Values estimated by a neural network for materials that may not exist (not first-principles results).

Compound	Symmetry	Case	Method	Work function [eV]
Zr2NbH6	I4/mmm	(118) surface	ML-DFT-r2SCAN	3.61